Learned estimates of DFT results for possibly hypothetical materials (not calculations).

Calculations on H at an interstitial site in rhombohedral S2 Sb2 Te1 (space group No. 160) (under the most favorable growth conditions for the defect) with ML-r2SCAN+rVV10 with HSE06 band edges (remark: further charges may be stable) yield a defect formation energy at mid-gap of 1.03 eV.